Estimates from a network trained on simulations.

[ML-r²SCAN] W3Ru on amorphous SiO2 (remark: a learned potential made the glass): W_sep (unrelaxed) = 1.52 J m⁻²
[ML-r²SCAN] ZrO2–crystalline WCr interface (remark: a learned potential made the glass): W_sep (unrelaxed) = 3.18 J m⁻²
[ML-r²SCAN] HfO2–crystalline Hf3YC4 interface (remark: a learned potential made the glass): W_sep (unrelaxed) = 3.58 J m⁻²
[ML-r²SCAN] crystalline Ag on amorphous SiO2 (remark: a learned potential made the glass): W_sep (unrelaxed) = 0.11 J m⁻²
[ML-r²SCAN] Al2O3–SnTi interface, with 7 O/nm² at the interface (remark: a learned potential made the glass): W_sep (unrelaxed) = 2.38 J m⁻²
[ML-r²SCAN] ZrMo on amorphous HfO2 (remark: a learned potential made the glass): W_sep (unrelaxed) = 3.31 J m⁻²
[ML-r²SCAN] Al2O3–Ta3Sc interface (remark: a learned potential made the glass): W_sep (unrelaxed) = 3.73 J m⁻²
[ML-r²SCAN] LaY on amorphous HfSiO4 (remark: a learned potential made the glass): W_sep (unrelaxed) = 2.97 J m⁻²
[ML-r²SCAN] ZrO2–ZrMo interface (remark: a learned potential made the glass): W_sep (unrelaxed) = 3.77 J m⁻²
[ML-r²SCAN] Al2O3–Be3Zn interface, with 4.5 O/nm² at the interface (remark: a learned potential made the glass): W_sep (unrelaxed) = 2.98 J m⁻²
[ML-r²SCAN] ZrO2–crystalline Ti3Ir interface, with 7 O/nm² at the interface (remark: a learned potential made the glass): W_sep (unrelaxed) = 4.23 J m⁻²
[ML-r²SCAN] HfO2–Ni3Cr interface, with 7 O/nm² at the interface (remark: a learned potential made the glass): W_sep (unrelaxed) = 2.66 J m⁻²
[ML-r²SCAN] Al2O3–Os3Ir interface (remark: a learned potential made the glass): W_sep (unrelaxed) = 1.67 J m⁻²
[ML-r²SCAN] Al2O3–crystalline MgNb interface (remark: a learned potential made the glass): W_sep (unrelaxed) = 2.49 J m⁻²
[ML-r²SCAN] HfO2–Ir3Hf interface, with 2 O/nm² at the interface (remark: a learned potential made the glass): W_sep (unrelaxed) = 3.41 J m⁻²
[ML-r²SCAN] crystalline V3WN4 on amorphous HfSiO4 with 7 O/nm² between them (remark: a learned potential made the glass): W_sep (unrelaxed) = 2.13 J m⁻²